Estimates for ideal, clean interfaces

Compound; Theory; Remark; Interfacial work of separation [J m-2]
LaMg(111) deposited on Bi4Se3(0001); ML-r2SCAN+rVV10; -; 2.84
I4/mmm Pt2Si(100) on P4/nmm Bi2OS2(001); ML-r2SCAN+rVV10; this method failed a lab check: work of separation; 0.82
PdCoO2(0001) deposited on Ti5Al2C3(0001); ML-r2SCAN+rVV10; -; 7.02
GdSb(100) deposited on V3B4(110); ML-r2SCAN+rVV10; -; 2.4
Ti4O5(100) deposited on TaP(001); ML-r2SCAN+rVV10; -; 3.5
V(100) deposited on Be(10-11); ML-r2SCAN+rVV10; -; 3.53
Al(110) deposited on Cu3Au(100); ML-r2SCAN+rVV10; -; 2.96
AlB2-type YSi2(10-10) deposited on LaS(100); ML-r2SCAN+rVV10; -; 1.53
F-43m SiC(110) on Pa-3 SrN2O6(100); ML-r2SCAN+rVV10; -; 1.17
Pt2Te3(0001) deposited on ScAl3(100); ML-r2SCAN+rVV10; -; 1.09
AuSn(0001) deposited on CuAl2(110); ML-r2SCAN+rVV10; -; 2.48
TaS3(10-2) deposited on Ni3Si(110); ML-r2SCAN+rVV10; -; 2.2
MoB2(10-11) deposited on Pb(110); ML-r2SCAN+rVV10; -; 2.22
Sr(111) in contact with V-terminated VB2(0001); ML-r2SCAN+rVV10; this method has passed no lab check, and failed one on pairs that react; 1.89
Fd-3m SrPd2(110) on Pm-3m BaMoO3(110); ML-r2SCAN+rVV10; -; 1.6
LaZn(111) deposited on Os(10-10); ML-r2SCAN+rVV10; -; 3.77